Estimates, from a fitted model

For each compound: ML-estimated elastic constant C11 [gigapascals]; ML-estimated volume modulus [gigapascals]
Mg0.98Sn0.02: 61 35.5
Sn3Ru: 172 102
KSrF3: 89 43.7
MnSn: 108 62
Ti0.75V0.25: 139 106
LiAgSO4: 70 52
W17C31: 743 401
Mg12Ti: 74 40.3
Ir0.3Ru0.7: 591 323
CrO: 233 150
Ba3Ti3SiV6O26: 141 66
NaMg: 20.5 15.4
Ni0.01Pt0.99: 343 290
Ta0.07W0.93: 509 311
Br6K2Pd: 22.2 16.2
V0.88Ni0.12 [Im-3m, no. 229]: 255 173
Fe2.925Ca0.0607Eu0.0203Ni0.069Al1.9Si3O12: 303 178
Na2ErBr2Cl3: 35.0 18.2
C0.25Si0.75: 247 138
Ca4Bi2P: 89 44.7
HfTiV: 140 106
CaIF: 66 24.4
Zn3Al2Si3O12: 294 179
Gd2Mn2O7: 316 203
Ni0.13Pd0.87: 227 191
CaMnC2O6: 191 95
CoRh3: 354 244
Rb5NdCl8: 32.7 16.4
GaSb2Mo5: 355 200
Er0.7Hf0.3: 97 55
HoRh2B2C: 295 208
Mg0.9016Ni0.0184Ga2O4: 267 189